ML estimates for real and hypothetical materials (not simulated directly)

| Compound | Space group | Case | Theory | Remark | Result |
|---|---|---|---|---|---|
| Ni2Re2TaZr3 | P4mm | - | ML-DFT-r2SCAN | - | plasma frequency ω_p 3.78 eV |
| R-3m Sb(0001) on R-3m Bi2Te2S(0001) | - | - | ML-r2SCAN+rVV10 | this method failed a lab check | work per unit area to separate the interface into two free surfaces 0.32 J m⁻² |
| Os10Co5Al2MnY12 | P4mm | (0 0 1) slab | ML-DFT-r2SCAN | - | E_vac − E_F 3.01 eV |
| a-ZrO2 covered by crystalline AgCu | - | - | ML-DFT-r2SCAN | a learned potential made the glass | unrelaxed work of separation 0.59 J m⁻² |